compound	space group	functional	interband imaginary permittivity ε″ at 1.25 eV
Rh2Cd14Sc31YSr21	Cm, no. 8	ML-DFT (r2SCAN)	25.2
Cu3CaSr4O9	Pm-3n, no. 223	ML-DFT (r2SCAN)	1.79